# Predictions of a model fitted to DFT for known or invented materials (not first-principles results)

formula  symmetry  method  bulk resistivity times mean free path along the axis where the product is largest [×10⁻¹⁶ Ω m²]
TaAu7Sb2Te2  I4/mmm  ML-r2SCAN meta-GGA  82